* Mg5Ga2/Ge(100) interface: ML-r2SCAN with HSE06 band edges (remark: this method failed a lab check) barrier height Φ_Bn 0.44 eV
* Pd2B/F-terminated diamond(100) interface: ML-r2SCAN with HSE06 band edges (remark: this method failed a lab check) barrier height Φ_Bn 1.34 eV
* YGa6/AlN(000-1) interface: ML-r2SCAN with HSE06 band edges (remark: this method failed a lab check) barrier height Φ_Bn 2.61 eV
* Pt3Si/SiGe(100) interface: ML-r2SCAN with HSE06 band edges (remark: this method failed a lab check) barrier height Φ_Bn 0.82 eV
* PdSi/AlP(110) interface: ML-r2SCAN with HSE06 band edges (remark: this method failed a lab check) barrier height Φ_Bn 0.88 eV
* ZrZn2/F-terminated diamond(100) interface: ML-r2SCAN with HSE06 band edges (remark: this method failed a lab check) barrier height Φ_Bn 0.54 eV
* TiPt3/GaP(110) interface: ML-r2SCAN with HSE06 band edges (remark: this method failed a lab check) barrier height Φ_Bn 1.22 eV
* TiPdGe on Ge(001): ML-r2SCAN with HSE06 band edges (remark: this method failed a lab check) barrier height Φ_Bn 0.56 eV